Estimates, from a fitted model

Table. ML-estimated melting point [kelvins].
F4K0.6Li0.4Lu: 1211
Zn2InAsN4: 1582
Be2Pt3Br10: 617
CaY2O4: 2431
RbCu2Cl3: 534
OC2: 552
Rb2Ho3Sc3MoO13: 1987
FeMn12: 1457